Surrogate-model predictions

Compound & Case & Method & Remark & Transition level above valence band (-2/-4) [eV] \\
\hline
α-quartz SiO2 & nearest-neighbor pair of interstitial oxygen and magnesium substituting for silicon & estimated HSE06 & shallow levels aren't counted & 5.87 \\